Estimates, from a fitted model

Columns: ML-estimated melting temperature [K]; ML-estimated heat conductivity [W/(cm K)]; ML-estimated shear modulus μ [gigapascals]; ML-estimated volume per atom [Å³ per atom]
KSmSiS4: 1323 0.0119 15.6 25.0
Gd2Pb: 1755 0.0312 28.1 29.6
Na2Ge2W3S11: 1098 0.0223 18.3 21.8
Fe7Ge3: 1316 0.086 52 12.36
LaGd3S6: 1896 0.0129 35.6 23.4
K3LaF6: 1242 0.0182 15.9 19.34
Mn2Mo: 1791 0.103 100 13.00
Y3RhO6: 2278 0.0382 71 13.01